These calculated values have been blurred a little, so none is exact

Within approximate DFT-r2SCAN, F migration by the vacancy mechanism in HfO2 (space group Pca21) (polar orthorhombic, on O's site, paired with a vacancy of O, charge +1) (remark: At the highest saddle the closed shell isn't the lowest electronic state; If the spin changes on the way, to 2 unpaired electrons, the barrier in r2SCAN could be as low as 2.42 eV; If the spin changes on the way, to 2 unpaired electrons, the barrier in HSE06 could be as low as 2.57 eV; In r2SCAN, in the smaller cell, this record's own spin lies at only 1.73 eV at the highest saddle of the path with 2 unpaired electrons) is found to have a migration barrier (along [0 0 1]) of 2.9 eV.